Surrogate-model predictions

Compound, Theory, Remark, W_sep [J/m2]
film of MgPd(110) [Pm-3m] on YN(100) [Fm-3m], ML-estimated r²SCAN+rVV10, this method failed a lab check: work of separation, 1.1
film of Nb3S4(10-10) [P6_3/m] on AlInAs2(100) [P-4m2] [zincblende (110)], ML-estimated r²SCAN+rVV10, this method failed a lab check: work of separation, 1.1
film of TiGe2(111) [Fddd] on TiB2(10-11) [P6/mmm], ML-estimated r²SCAN+rVV10, -, 2.5
Pnma Nb2C(100) on Im-3m Mo(110), ML-estimated r²SCAN+rVV10, -, 3.8
film of TmIn3(100) [Pm-3m] on Nb2Se(100) [C2/m], ML-estimated r²SCAN+rVV10, -, 1.7
film of ZrRh3(110) [Pm-3m] on Yb(111) [Fm-3m], ML-estimated r²SCAN+rVV10, -, 3.4
TiN(001) in contact with Sr-ended SrHfO3(010) (orthorhombic perovskite type), ML-estimated r²SCAN+rVV10, this method failed a lab check: a work of adhesion's change between two substrates, 1
film of Ta2B(211) [I4/mcm] on PtSe2(0001) [P-3m1], ML-estimated r²SCAN+rVV10, -, 1.9
film of Y2C(10-14) [R-3m] on Ni2Ge(100) [Pnma], ML-estimated r²SCAN+rVV10, -, 3.1
film of SrTiO3(110) [Pm-3m] on LiC(101) [Immm], ML-estimated r²SCAN+rVV10, -, 0.7
film of TiPtSn(100) [F-43m] on GeO2(100) [P4_2/mnm], ML-estimated r²SCAN+rVV10, -, 0.8
film of TiN(100) [Fm-3m] on HgPo(100) [Fm-3m], ML-estimated r²SCAN+rVV10, -, 1.3
film of LiTa3O8(110) [C2/c] on Ca2Ge(001) [Pnma], ML-estimated r²SCAN+rVV10, -, 1.5
film of Ag(110) [Fm-3m] on V3Sb(110) [Pm-3n], ML-estimated r²SCAN+rVV10, -, 3.5
film of Sm(0001) [P6_3/mmc] on Nb3Pt(111) [Pm-3n], ML-estimated r²SCAN+rVV10, -, 3.5
film of IrGe4(0001) [P3_121] on SrHg(111) [Pm-3m], ML-estimated r²SCAN+rVV10, -, 2
film of SrGa4(112) [I4/mmm] on PtAs2(100) [Pa-3], ML-estimated r²SCAN+rVV10, this method failed a lab check: work of separation, 1.7
film of LaZn(110) [Pm-3m] on BaTiO3(100) [Amm2], ML-estimated r²SCAN+rVV10, this method failed a lab check: work of separation, 2.7
film of Ni3Si(100) [Pm-3m] on Ag2BaSnS4(001) [I222], ML-estimated r²SCAN+rVV10, this method failed a lab check: work of separation, 2.7
Fm-3m Pb(100) on P-62m TaN(10-11), ML-estimated r²SCAN+rVV10, -, 1.4
Al(001) in contact with SnO(001) (litharge type), ML-estimated r²SCAN+rVV10, this method failed a lab check: a work of adhesion's change between two substrates, 0.5
film of NaTmS2(10-14) [R-3m] on SiS2(010) [Ibam], ML-estimated r²SCAN+rVV10, -, 0.3
film of Ru(0001) [P6_3/mmc] on TiGa3(001) [I4/mmm], ML-estimated r²SCAN+rVV10, -, 4.5
film of Cu3Ge(100) [Pmmn] on Al(111) [Fm-3m], ML-estimated r²SCAN+rVV10, -, 2.2